| Compound | Space group | Theory | Remark | Result |
|---|---|---|---|---|
| ScFe2 on a 6H-SiC(0001) substrate | - | ML-r2SCAN with HSE06 band edges | this method failed a lab check | electron barrier 1.01 eV |
| NFeF6 | Fm-3m | ML-HSE06 | - | electronic permittivity 2.27 |
| Sr4Ir3NbO12 | R3m | ML-r2SCAN | - | electronic permittivity 9.5 |
| LaCuOS(001) (P4/nmm)/GaN(11-20) (P63mc) interface | - | ML-r2SCAN+rVV10 with HSE06 band edges | - | valence offset (film less substrate) 0.84 eV |
| amorphous Ta61Cr33Zr6 oxide | - | ML-r2SCAN+rVV10 | a learned potential made the glass | formation energy -2.82 eV/atom |
| Ag4Ga4Sn | I4/mmm | ML-r2SCAN+rVV10 | - | bulk modulus 82 GPa |
| RuZr on amorphous HfO2 with 2 O/nm² between them | - | ML-r2SCAN | a learned potential made the glass; this method failed a lab check | effective work function 3.80 eV |
| V4AgSeO12 | R3 | ML-HSE06 | - | predicted band gap 1.61 eV |
| GaSe(0001) (P63/mmc)/Sb2S3(100) (Pnma) interface | - | ML-r2SCAN+rVV10 with HSE06 band edges | - | valence offset (film less substrate) 0.24 eV |
| Mg2CoIr5B2 | P4/mbm | ML-r2SCAN | - | predicted band gap 0.00 eV |
| B0.57La0.19Y0.16Si0.08O1.54 glass | - | ML-r2SCAN+rVV10 | a learned potential made the glass | formation energy -3.10 eV/atom |
| La3Ga2Sn2I3O7 | P-1 | ML-r2SCAN+rVV10 | - | formation energy -2.36 eV per atom |